Formula, Symmetry, Method, Result
Sn₂Ru₈Fe₂Os₅Si₃, C2/m, "ML-r2SCAN+rVV10, quasi-harmonic to first order", mean linear thermal expansion coefficient at room temperature from r2SCAN 7 ppm/°C
copper silver gold silicide Cu₂Ag₆Au₃Si₂, P4̄3m, "ML-r2SCAN, quasi-harmonic to first order", mean linear thermal expansion coefficient at room temperature from r2SCAN 21 ppm/°C
HfTiSe4, I41/amd, "ML-r2SCAN, quasi-harmonic to first order", mean linear thermal expansion coefficient at room temperature from r2SCAN 11 ppm/°C
Zr-Ga compound Zr₂Ga, I4/mcm, ML-r2SCAN, orientation-averaged linear expansion coefficient α(300 K) 9 ppm/°C
sodium tetrathiostannate, P4̄2₁c, ML-r2SCAN, orientation-averaged linear expansion coefficient α(300 K) 27 ppm/°C
strontium europium manganese oxide SrEuMnO₄, I4mm, "ML-r2SCAN, quasi-harmonic to first order", mean linear thermal expansion coefficient at room temperature from r2SCAN 11 ppm/°C
Mg4Pd7Sb4, P-43m, "ML-r2SCAN, quasi-harmonic to first order", mean linear thermal expansion coefficient at room temperature from r2SCAN 18 ppm/°C
praseodymium arsenide, Fm3̄m, "ML-r2SCAN, quasi-harmonic to first order", mean linear thermal expansion coefficient at room temperature from r2SCAN 10 ppm/°C
Rb2Ti4O9, C2/m, "ML-r2SCAN, quasi-harmonic to first order", mean linear thermal expansion coefficient at room temperature from r2SCAN 9 ppm/°C
lithium gadolinium chloride LiGdCl₄, I4₁/a, "ML-r2SCAN+rVV10, quasi-harmonic to first order", mean linear thermal expansion coefficient at room temperature from r2SCAN 19 ppm/°C
Ca-La-Mg-Pd compound CaLa₂Mg₂Pd₁₂, P4/mbm, "ML-r2SCAN, quasi-harmonic to first order", mean linear thermal expansion coefficient at room temperature from r2SCAN 14 ppm/°C
Re₇CN₂, P6₃/mmc, ML-r2SCAN, orientation-averaged linear expansion coefficient α(300 K) 5 ppm/°C
niobium aluminum carbide Nb₃Al₂C, P4₁32, ML-r2SCAN, orientation-averaged linear expansion coefficient α(300 K) 6 ppm/°C
strontium hexafluorosilicate, R3̄, "ML-r2SCAN, quasi-harmonic to first order", mean linear thermal expansion coefficient at room temperature from r2SCAN 25 ppm/°C
barium manganese phosphide Ba₂MnP₂, Ibam, "ML-r2SCAN+rVV10, quasi-harmonic to first order", mean linear thermal expansion coefficient at room temperature from r2SCAN 13 ppm/°C
Sc-Zn-Fe compound ScZnFe₃, Cm, "ML-r2SCAN+rVV10, quasi-harmonic to first order", mean linear thermal expansion coefficient at room temperature from r2SCAN 11 ppm/°C
Sc-Pt-Ag compound Sc₃Pt₈Ag, R3m, "ML-r2SCAN, quasi-harmonic to first order", mean linear thermal expansion coefficient at room temperature from r2SCAN 10 ppm/°C
La₃O₃N, P6₃/m, "ML-r2SCAN, quasi-harmonic to first order", mean linear thermal expansion coefficient at room temperature from r2SCAN 8 ppm/°C
lithium scandate, I4̄2d, "ML-r2SCAN, quasi-harmonic to first order", mean linear thermal expansion coefficient at room temperature from r2SCAN 8 ppm/°C
La9Mg8Ni6Os4, I41/amd, "ML-r2SCAN, quasi-harmonic to first order", mean linear thermal expansion coefficient at room temperature from r2SCAN 12 ppm/°C
Rb2MnWN4, I-4, ML-r2SCAN, orientation-averaged linear expansion coefficient α(300 K) 8 ppm/°C
Mn-Ru-Ga compound MnRuGa, P3m1, "ML-r2SCAN, quasi-harmonic to first order", mean linear thermal expansion coefficient at room temperature from r2SCAN 11 ppm/°C
Y-Mg-Ni compound Y₂MgNi, Pm3̄m, ML-r2SCAN, orientation-averaged linear expansion coefficient α(300 K) 13 ppm/°C
Ru-Co compound Ru₇Co, Im3̄m, "ML-r2SCAN, quasi-harmonic to first order", mean linear thermal expansion coefficient at room temperature from r2SCAN 8 ppm/°C
Ni2Al3, P-3m1, ML-r2SCAN, orientation-averaged linear expansion coefficient α(300 K) 10 ppm/°C
calcium platinum oxide CaPt₃O₆, Immm, "ML-r2SCAN, quasi-harmonic to first order", mean linear thermal expansion coefficient at room temperature from r2SCAN 7 ppm/°C
rubidium zinc germanide Rb₂ZnGe, Cmcm, ML-r2SCAN, orientation-averaged linear expansion coefficient α(300 K) 27 ppm/°C
ScCr, Pm-3m, "ML-r2SCAN, quasi-harmonic to first order", mean linear thermal expansion coefficient at room temperature from r2SCAN 13 ppm/°C
Ra3Se2O9, P63/mmc, "ML-r2SCAN, quasi-harmonic to first order", mean linear thermal expansion coefficient at room temperature from r2SCAN 17 ppm/°C
Hf₈Ge₄N₅, R3̄m, "ML-r2SCAN, quasi-harmonic to first order", mean linear thermal expansion coefficient at room temperature from r2SCAN 8 ppm/°C
ordered HfSn₀.₁₂₅Ge₀.₈₇₅, Pc, "ML-r2SCAN, quasi-harmonic to first order", mean linear thermal expansion coefficient at room temperature from r2SCAN 9 ppm/°C
Cu₃AgTe₁₆Pt₄, P4/n, "ML-r2SCAN, quasi-harmonic to first order", mean linear thermal expansion coefficient at room temperature from r2SCAN 12 ppm/°C